Rough figures, taken from calculations and perturbed at random

Task: estimate the approximate HSE06 result for a tantalum atom occupying a hafnium site next to an Y_Hf substitution in HfO2 (space group Pca21) (remark: some electrons of Ta_Hf–Y_Hf(-5) may be the host's own; Ta_Hf–Y_Hf(-5) may not be converged; some electrons of Ta_Hf(-4) may be the host's own).
Answer: fixed-charge binding energy for Ta_Hf(-4) + Y_Hf(-1) → Ta_Hf–Y_Hf(-5) -0.46 eV

Q: What does approximate HSE06 give for the Ti-on-Hf substitution in the first coordination shell of Al occupying one Zr site in HfZrO4 (space group Pc) (an ordered alloy)?
A: The binding energy of the 0 complex is 0.19 eV.

Q: What does approximate HSE06 give for Zn on Al's site next to a vacancy of Al in wurtzite AlN (remark: Zn_Al–v_Al can rearrange into a lower defect; v_Al can rearrange into a lower defect)?
A: The binding energy (positive if they attract) (Zn_Al(-1) + v_Al(+1) → Zn_Al–v_Al(0)) is 0.55 eV.

Task: estimate the approximate HSE06 result for the 1NN complex of the Li_i defect with one Be atom in place of a host Ga atom in zinc-blende GaAs.
Answer: binding energy at E_F = mid-gap 0.32 eV

Q: What does approximate HSE06 give for the Si_Al-Zn_Al pair in alpha-Al2O3?
A: The binding energy associated with Si_Al(+1) + Zn_Al(-1) → Si_Al–Zn_Al(0) is 0.58 eV.

Q: What does approximate HSE06 give for Ga on Zr's site next to Ga on Zr's site in monoclinic ZrO2?
A: The pair binding energy (Ga_Zr(-1) + Ga_Zr(-1) → Ga_Zr–Ga_Zr(-2)) is 0.17 eV.

Q: What does approximate HSE06 give for the B_Si-Zn_Si complex in silicon?
A: The E_B (neutral) is 0.75 eV.

Task: estimate the approximate HSE06 result for Mn at a site normally held by Ga as a nearest neighbour of one O atom in place of a host N atom in wurtzite GaN.
Answer: binding energy when E_F lies at the conduction band's bottom 0.88 eV